ML estimates (not calculations)

| crystal | symmetry | system | method | dissolution energy from the elemental solute [eV] |
|---|---|---|---|---|
| fcc indium metal | - | dilute Hf dopant | ML-DFT-r2SCAN | 0.2 |
| Zn | Fm-3m | dilute Mn solute | ML-DFT-r2SCAN | 0.0 |